Every entry in this file is a machine-learned estimate of what the listed functional would return, not a calculated or measured result. Some random noise has been added.

Applied to orthorhombic perovskite-type LaGaO₃(120) coated with Sn(100), with an amount of aluminum equivalent to 1/4 ML at the boundary (remark: this method failed a lab check: a work of adhesion's change between two substrates), ML-r2SCAN+rVV10 gives the interfacial work of separation as about 0.74 J/m^2.
In ML-HSE06, the association energy (neutral pair from neutral constituents, > 0 is attractive) associated with Sb on N's site next to interstitial Pd in wurtzite GaN (P63mc) is about 1.2 eV.
The binding energy (positive if they attract) (between neutral defects) obtained with ML-HSE06 for the complex formed by a Zr substitutional on Si and Ni in an interstitial position (Zr<sub>Si</sub>–Ni<sub>i</sub>) in 4H-silicon carbide is about 0.8 eV.
What does ML-r²SCAN give for the interfacial dopant segregation energy of an interface between SrSi and SiGe(110) containing the Co_i defect (remark: an idealized interface)? -1.43 eV.
As for Nb on Si's site next to interstitial Ni in diamond cubic Si (Fd-3m), the binding energy (positive if they attract) (between neutral defects) with ML-HSE06 comes out at about 1.3 eV.
